These calculated values have been blurred a little, so none is exact

LiTaO3 (R3c), vacancy-mediated S_O (V_O partner) in the +2 charge state, rhombohedral by approximate r2SCAN (remark: The lowest form's or the saddle's largest moves, in the smaller cell and then in HSE06, add up to over 0.8 Å, so HSE06's value is less sure) → migration enthalpy (within the (0 0 1) plane) 1.74 eV
wurtzite GaN (P63mc), As atom occupying a N site next to a N_i interstitial by approximate HSE06 → binding energy (Fermi level at mid-gap) -0.34 eV
4H-SiC, N on C's site next to N on C's site by approximate HSE06 (remark: N_C–N_C(+1) may not be converged) → transition level above valence band (+1/0) 2.83 eV
monoclinic ZrO2, Ge at a Zr site beside Ga in place of one Zr atom by approximate HSE06 → pair binding energy for a Fermi level at mid-gap 0.24 eV
baddeleyite-type HfO2, Sn_Hf-Y_Hf pair by approximate HSE06 → neutral binding energy 0.74 eV
zircon, ZrSiO4, Al_Si substitutional defect next to an extra H atom between lattice sites by approximate HSE06 → equilibrium binding energy at mid-gap 0.48 eV
θ-Al2O3, Be_int^+2 by approximate r2SCAN → migration barrier (along [0 1 0]) 0.48 eV
diamond cubic Si (Fd-3m), B_Si substitution next to S on the Si site by approximate HSE06 → pair binding energy at total charge +1 0.87 eV